ML estimates.

Calculations on the K₀.₅Ag₀.₅Ta₀.₅Nb₀.₅O₃–Ba₀.₅Pb₀.₅Hf₀.₂₅Ge₀.₇₅O₃ heterointerface grown on SrTiO₃(001) with an ML model of a dielectric-dependent hybrid with spin–orbit coupling (remark: this method failed a lab check) yield a conduction band offset (Ba₀.₅Pb₀.₅Hf₀.₂₅Ge₀.₇₅O₃ relative to K₀.₅Ag₀.₅Ta₀.₅Nb₀.₅O₃) of 0.54 eV.
With an ML model of a dielectric-dependent hybrid with spin–orbit coupling, we obtain for the SrₓCa₁₋ₓZrO₃ (x = 0.5)–CaTiO₃ heterointerface grown on BiScO₃(001) (remark: this method failed a lab check) a conduction band offset (CaTiO₃ relative to Sr₀.₅Ca₀.₅ZrO₃) of -1.70 eV.
With an ML model of a dielectric-dependent hybrid with spin–orbit coupling, we obtain for the β-Al₀.₂₅In₀.₂₅Ga₁.₅O₃–β-AlGaO₃ heterointerface grown on β-Al₁.₅In₀.₂₅Ga₀.₂₅O₃(010) (remark: this method failed a lab check) a conduction band offset (β-AlGaO₃ relative to β-Al₀.₂₅In₀.₂₅Ga₁.₅O₃) of 1.19 eV.
With an ML model of a dielectric-dependent hybrid with spin–orbit coupling, we obtain for SrHf0.25Ge0.75O3/LaScO3 on AgNb0.75Sb0.25O3(001) (remark: this method failed a lab check) a conduction band offset (LaScO₃ relative to SrHf₀.₂₅Ge₀.₇₅O₃) of 1.85 eV.
Calculations on the β-(AlₓGa₁₋ₓ)₂O₃ (x = 0.25)–β-Al₁.₂₅In₀.₅Ga₀.₂₅O₃ heterointerface grown on β-Al₀.₇₅In₀.₅Ga₀.₇₅O₃(010) with an ML model of a dielectric-dependent hybrid with spin–orbit coupling (remark: this method failed a lab check) yield a conduction band offset (β-Al₁.₂₅In₀.₅Ga₀.₂₅O₃ relative to β-Al₀.₅Ga₁.₅O₃) of 0.01 eV.
With an ML model of a dielectric-dependent hybrid with spin–orbit coupling, we obtain for SrHf0.5Ti0.5O3/AgNbO3 on CaTi0.5Sn0.5O3(001) (remark: this method failed a lab check) a conduction band offset (AgNbO₃ relative to SrHf₀.₅Ti₀.₅O₃) of -1.49 eV.
With an ML model of a dielectric-dependent hybrid with spin–orbit coupling, we obtain for the BaₓPb₁₋ₓTiO₃ (x = 0.5)–SrSnₓTi₁₋ₓO₃ (x = 0.5) heterointerface grown on Ba₀.₅Pb₀.₅TiO₃(001) (remark: this method failed a lab check) a conduction band offset (SrSn₀.₅Ti₀.₅O₃ relative to Ba₀.₅Pb₀.₅TiO₃) of 1.43 eV.
Calculations on the LaₓBi₁₋ₓScO₃ (x = 0.5)–PbSnO₃ heterointerface grown on BiYO₃(001) with an ML model of a dielectric-dependent hybrid with spin–orbit coupling (remark: this method failed a lab check) yield a conduction band offset (PbSnO₃ relative to La₀.₅Bi₀.₅ScO₃) of -0.88 eV.
Calculations on the LaAlO₃–AgNbO₃ heterointerface grown on LaAl₀.₅Ga₀.₅O₃(001) with an ML model of a dielectric-dependent hybrid with spin–orbit coupling (remark: this method failed a lab check) yield a conduction band offset (AgNbO₃ relative to LaAlO₃) of -2.55 eV.
With an ML model of a dielectric-dependent hybrid with spin–orbit coupling, we obtain for the LaScₓY₁₋ₓO₃ (x = 0.75)–LaScO₃ heterointerface grown on YScO₃(001) (remark: this method failed a lab check) a conduction band offset (LaScO₃ relative to LaSc₀.₇₅Y₀.₂₅O₃) of -0.15 eV.
With an ML model of a dielectric-dependent hybrid with spin–orbit coupling, we obtain for the β-Ga₂O₃–β-(AlₓGa₁₋ₓ)₂O₃ (x = 0.75) heterointerface grown on β-AlGaO₃(001) (remark: this method failed a lab check) a conduction band offset (β-Al₁.₅Ga₀.₅O₃ relative to β-Ga₂O₃) of 1.40 eV.
Calculations on the NaNbO₃–CaHfO₃ heterointerface grown on AgTaO₃(001) with an ML model of a dielectric-dependent hybrid with spin–orbit coupling (remark: this method failed a lab check) yield a conduction band offset (CaHfO₃ relative to NaNbO₃) of 3.08 eV.
With an ML model of a dielectric-dependent hybrid with spin–orbit coupling, we obtain for the β-Al₁.₂₅In₀.₂₅Ga₀.₅O₃–β-Al₁.₂₅In₀.₅Ga₀.₂₅O₃ heterointerface grown on β-Al₁.₅Ga₀.₅O₃(2̄01) (remark: this method failed a lab check) a conduction band offset (β-Al₁.₂₅In₀.₅Ga₀.₂₅O₃ relative to β-Al₁.₂₅In₀.₂₅Ga₀.₅O₃) of -0.22 eV.
Calculations on the PbHfₓTi₁₋ₓO₃ (x = 0.5)–SrZrO₃ heterointerface grown on LaAl₀.₅Ga₀.₅O₃(001) with an ML model of a dielectric-dependent hybrid with spin–orbit coupling (remark: this method failed a lab check) yield a conduction band offset (SrZrO₃ relative to PbHf₀.₅Ti₀.₅O₃) of 1.36 eV.
Calculations on the β-AlₓIn₁₋ₓGaO₃ (x = 0.5)–β-AlInₓGa₁₋ₓO₃ (x = 0.5) heterointerface grown on β-Al₀.₅In₀.₂₅Ga₁.₂₅O₃(010) with an ML model of a dielectric-dependent hybrid with spin–orbit coupling (remark: this method failed a lab check) yield a conduction band offset (β-AlIn₀.₅Ga₀.₅O₃ relative to β-Al₀.₅In₀.₅GaO₃) of 0.15 eV.
With an ML model of a dielectric-dependent hybrid with spin–orbit coupling, we obtain for β-Al1.25Ga0.75O3/β-Ga2O3 on β-Al1.25Ga0.75O3(−201) (remark: this method failed a lab check) a conduction band offset (β-Ga₂O₃ relative to β-Al₁.₂₅Ga₀.₇₅O₃) of -1.13 eV.